Machine-learning estimates, not calculations

Formula & Space group & System & Theory & Remark & Result \\
\hline
HfZrO4 & Pc & substitutional Ca on the Hf sublattice beside a B atom occupying a Zr site, an ordered alloy & estimated HSE06 & shallow levels aren't counted & energy of the +1/0 transition above the valence band top 0.87 eV \\
HfO2 & Pca21 & Sc_Hf-Fe_i complex & ML-HSE06 & shallow levels aren't counted & transition level above valence band (+3/+2) 1.23 eV \\
wurtzite GaN & - & substitutional F on the N site adjacent to an extra Mn atom between lattice sites & estimated HSE06 & shallow levels aren't counted & transition level above valence band (+4/+3) 0.75 eV \\
sapphire (Al2O3) & - & Si substituting for Al next to interstitial C & surrogate HSE06 & shallow levels aren't counted & +3/+2 level, VBM-referenced 2.17 eV \\
monoclinic ZrO2 & - & Ti on the Zr sublattice with a single Ni interstitial as its nearest neighbour & ML-estimated HSE06 & shallow levels aren't counted & position of the +1/0 level above the VBM 3.1 eV \\
bixbyite In2O3 & - & N_O-S_O pair & surrogate HSE06 & shallow levels aren't counted & ε(+5/+3) − E_V 0.46 eV \\
rutile (TiO2) & - & Ga-on-Ti substitution next to a single Si atom replacing Ti & ML-HSE06 & shallow levels aren't counted & 0/-1 ionization level above the VBM 0.46 eV \\
w-AlN & - & nearest-neighbor pair of an extra, interstitial N atom and Cd substituting for Al & estimated HSE06 & shallow levels aren't counted & transition level for +1/0 relative to the VBM 1.2 eV \\
orthorhombic Si2N2O & - & substitutional B on the Si site directly beside the Sr_Si substitutional defect & ML-estimated HSE06 & shallow levels aren't counted & energy of the 0/-1 transition above the valence band top 1.62 eV \\
monoclinic Ga2O3 & - & substitutional phosphorus on the oxygen sublattice paired with rhenium at a gallium site & ML-predicted HSE06 & shallow levels aren't counted & transition level above valence band (+1/0) 3.07 eV \\
Si-I & - & Fe_i defect and an extra Fe atom between lattice sites on neighbouring sites & ML-estimated HSE06 & shallow levels aren't counted & thermodynamic charge transition level (+2/+1) from the valence band 0.39 eV \\
4H-SiC & - & 1NN complex of a single Si atom replacing C with a single In atom replacing Si & estimated HSE06 & shallow levels aren't counted & energy of the +3/+1 transition above the valence band top 0.22 eV \\
zinc-blende ZnSe & - & complex of an Al_Zn substitution and a carbon atom occupying a zinc site & surrogate HSE06 & shallow levels aren't counted & transition level above valence band (+3/+1) 0.93 eV \\
fluorite CeO2 & - & Fe on Ce's site next to P on Ce's site & ML-estimated HSE06 & shallow levels aren't counted & transition level above valence band (+3/+2) 0.5 eV \\
2H-WS2 & P63/mmc & nearest-neighbour configuration of an interstitial N atom and Re on the W sublattice & ML-estimated HSE06 & shallow levels aren't counted & +1/0 charge-state transition energy above the VBM 0.25 eV \\
bulk hexagonal BN & - & single O atom replacing N immediately neighbouring the As_N substitutional defect & ML-HSE06 & shallow levels aren't counted & position of the +1/0 level above the VBM 4.04 eV \\